YTiIr (P4/nmm)
functional: ML-DFT-r2SCAN
plasma frequency ωp: 3.54 eV

Fm-3m BaO(100) on Fd-3m MgIn2S4(100)
functional: ML-r2SCAN+rVV10
remark: this method failed a lab check
W_sep: 0.61 J/m²

Co2Sn3Te3 (R-3)
functional: ML-GW (G₀W₀@r2SCAN)
predicted E_gap: 0.95 eV

Sr3SiN3F (C2/c)
functional: ML-DFT-HSE06
predicted E_gap: 3.05 eV

V3Pd/amorphous SiO2 interface
functional: ML-DFT-r2SCAN
remark: a learned potential made the glass
unrelaxed work of separation: 1.28 J/m²

Bi2PdHfSe6(010) surface (P2_1/c)
functional: an ML model of the study of adsorption in HSE06+D4 (starting from r2SCAN+rVV10's structures)
O adsorption energy (HSE06+D4): 1.35 eV

Th3GaC3 (P4/mmm)
functional: ML-DFT-r2SCAN
E_form: -0.44 eV atom⁻¹

CaIr4Zn8 (I4/mmm), V_Zn⁰, Zn-rich
functional: ML-DFT-r2SCAN
defect formation energy: 1.39 eV

P6_3/mmc Ti2GaN(10-10) on Pm-3m Ti3AlN(100)
functional: ML-r2SCAN+rVV10
remark: this method failed a lab check
W_sep: 2.35 J/m²

F-43m AlSb(111)A covered by I4/mmm In(101), coincidence cell 3
functional: ML-r2SCAN+rVV10 with HSE06 band edges
remark: this method failed a lab check
Ec − EF at the interface: 1.04 eV

Li16Ca7YAl16Si16 (P3m1)
functional: ML-DFT-r2SCAN
bulk modulus B0: 59 GPa

Ag2Bi2US6 (C2/m)
functional: ML-DFT-r2SCAN
low-frequency dielectric constant: 31.2

a-B0.464C0.214N0.321:H (44 at.% H, mass density 2.007 g cm⁻³)
functional: ML-DFT-r2SCAN
remark: a learned potential made the glass
static dielectric constant ε0: 5.65

BaBN2Cl (P1)
functional: ML-r2SCAN+rVV10
E_form: -1.64 eV atom⁻¹

α-tantalum, single palladium impurity atom
functional: ML-DFT-r2SCAN
solution energy relative to the elemental solute: -0.74 eV

TbCo2Si2 (I4/mmm)
functional: ML-DFT-r2SCAN
remark: 4f levels left out
predicted E_gap: 0.00 eV